Estimated by a model fitted to DFT

At the ML-predicted HSE06 level, a single Fe atom replacing Cd next to Ag occupying one Cd site in zinc-blende CdTe (remark: shallow levels aren't counted) shows a transition level above valence band (+1/0) of 0.07 eV.
According to ML-estimated HSE06, Te on the O sublattice immediately neighbouring the Zr_Ge substitutional defect in rutile GeO2 (space group P42/mnm) (remark: shallow levels aren't counted) has a +2/+1 charge-state transition energy above the VBM of 1.34 eV.
At the ML-predicted HSE06 level, substitutional N on the C site in the first coordination shell of a single Ag atom replacing C in 4H-SiC (space group P63mc) (remark: shallow levels aren't counted) shows a +1/0 level, VBM-referenced of 0.98 eV.
At the surrogate HSE06 level, the Re_Si-Ta_Si complex in β-Si3N4 (remark: shallow levels aren't counted) shows a thermodynamic -2/-3 level above the valence band of 5.57 eV.
At the ML-HSE06 level, Ga on the W site paired with substitutional Sc on the W sublattice in bulk 2H-WS2 (remark: shallow levels aren't counted) shows a -3/-4 level, VBM-referenced of 1.46 eV.
At the ML-HSE06 level, Mo on Zr's site next to Nb on Zr's site in monoclinic ZrO2 (remark: shallow levels aren't counted) shows a location of ε(+1/0) above the valence band edge of 3.77 eV.
According to ML-HSE06, the O vacancy directly beside Lu on the Ce sublattice in fluorite CeO2 (remark: shallow levels aren't counted) has a ε(+1/0) − E_V of 2.94 eV.
At the ML-HSE06 level, the Zn-on-La substitution with the V_Al defect as its nearest neighbour in rhombohedral LaAlO3 (remark: shallow levels aren't counted) shows a ε(+1/0) − E_V of 0.7 eV.
At the ML-HSE06 level, a nearest-neighbor pair of Ti substituting for Sn and Cl in place of one O atom in rutile SnO2 (remark: shallow levels aren't counted) shows a transition level above valence band (+3/+2) of 0.2 eV.
At the estimated HSE06 level, the nearest-neighbour configuration of the C interstitial and an empty Si lattice site in diamond cubic Si (space group Fd-3m) (remark: shallow levels aren't counted) shows a ε(0/-1) above the valence band maximum of 0.93 eV.
According to ML-HSE06, the S-on-O substitution immediately neighbouring interstitial Be in baddeleyite-type HfO2 (remark: shallow levels aren't counted) has a position of the +6/+4 level above the VBM of 1.09 eV.
According to surrogate HSE06, a complex of iron at an aluminum site and a hydrogen atom at an interstitial site in α-Al2O3 (remark: shallow levels aren't counted) has a ε(+2/+1) above the valence band maximum of 0.7 eV.
According to ML-estimated HSE06, a complex of fluorine on the oxygen site and a Na_i interstitial in rutile TiO2 (remark: shallow levels aren't counted) has a thermodynamic charge transition level (+2/+1) from the valence band of 3.13 eV.
According to ML-predicted HSE, a pair made of a vanadium interstitial and a lithium interstitial in germanium-I (remark: shallow levels aren't counted) has a (2+/1+) defect level above the top of the valence band of 0.33 eV.
At the ML-HSE06 level, the C interstitial and a single O atom replacing C side by side in diamond (remark: shallow levels aren't counted) shows a ε(0/-1) − E_V of 3.72 eV.
According to ML-HSE06, substitutional titanium on the boron sublattice next to a H_i interstitial in BN (space group F-43m) (remark: shallow levels aren't counted) has a +1/0 thermodynamic level (from VBM) of 2.74 eV.
According to ML-predicted HSE06, carbon on the beryllium site paired with a vacant beryllium site in wurtzite BeO (space group P63mc) (remark: shallow levels aren't counted) has a ε(0/-2) − E_V of 6.37 eV.
According to estimated HSE06, a nearest-neighbor pair of Ta in place of one Sc atom and a F atom occupying an O site in cubic Sc2O3 (space group Ia-3) (remark: shallow levels aren't counted) has a transition level for +1/0 relative to the VBM of 5 eV.
At the surrogate HSE06 level, a complex of the H interstitial and a single Sn atom replacing Mo at nearest-neighbour separation in bulk 2H-MoS2 (remark: shallow levels aren't counted) shows a (0/-1) level measured from the valence band maximum of 0.06 eV.
At the estimated HSE06 level, the Hf_Si-V_Si pair in orthorhombic Si2N2O (remark: shallow levels aren't counted) shows a -2/-3 level relative to the VBM of 4.08 eV.
According to estimated HSE06, the C_Zn-In_Zn pair in zinc-blende ZnSe (remark: shallow levels aren't counted) has a position of the +3/+1 level above the VBM of 0.9 eV.
According to ML-estimated HSE06, Ta at a Zn site beside a Se_O substitution in wurtzite ZnO (space group P63mc) (remark: shallow levels aren't counted) has a transition level for +2/+1 relative to the VBM of 2.13 eV.
At the estimated HSE06 level, Ca replacing a Zr atom next to substitutional Sr on the Zr sublattice in HfZrO4 (space group Pc) (an ordered alloy) (remark: shallow levels aren't counted) shows a transition level above valence band (+1/0) of 0.64 eV.
According to surrogate HSE06, a complex of substitutional Re on the Sn sublattice and Sb on the Sn site in α-SnO (remark: shallow levels aren't counted) has a ε(+3/+2) − E_V of 0.15 eV.
At the ML-HSE06 level, the nearest-neighbour configuration of the Ga_i defect and Sn at a site normally held by Ga in β-Ga2O3 (remark: shallow levels aren't counted) shows a +2/0 thermodynamic level (from VBM) of 4.18 eV.
At the ML-HSE06 level, the 1NN complex of an interstitial H atom with the P_O substitutional defect in alpha-quartz SiO2 (remark: shallow levels aren't counted) shows a ε(+3/+2) − E_V of 0.18 eV.
At the ML-HSE06 level, Be on Ca's site next to Ta on Ca's site in CaF2 (space group Fm-3m) (remark: shallow levels aren't counted) shows a ε(-1/-2) − E_V of 8.72 eV.
According to estimated HSE06, the nearest-neighbour configuration of Na occupying one In site and the Na-on-In substitution in zinc-blende InP (space group F-43m) (remark: shallow levels aren't counted) has a location of ε(-2/-3) above the valence band edge of 0.89 eV.
At the ML-estimated HSE06 level, the Cd_Zn-V_In pair in InGaZnO4 (space group P2/m) (an ordered alloy) (remark: shallow levels aren't counted) shows a E(-2/-3) − E_VBM of 1.55 eV.
At the surrogate HSE06 level, a Mn_Al substitution beside Hf in place of one Al atom in w-AlN (remark: shallow levels aren't counted) shows a transition level for +1/0 relative to the VBM of 1.75 eV.
According to ML-HSE06, Ti on the B sublattice as a nearest neighbour of an extra Be atom between lattice sites in cubic BAs (space group F-43m) (remark: shallow levels aren't counted) has a +1/0 level, VBM-referenced of 1.05 eV.
At the ML-estimated HSE06 level, Al on Y's site next to interstitial Cu in bixbyite Y2O3 (remark: shallow levels aren't counted) shows a +1/-1 ionization level above the VBM of 4.78 eV.